Neural-network predictions for possibly hypothetical materials

Q: What does ML-r2SCAN+rVV10 give for bilayer CuC3NH4I (remark: this method failed a lab check)?
A: The work of separation is 0.224 J/m².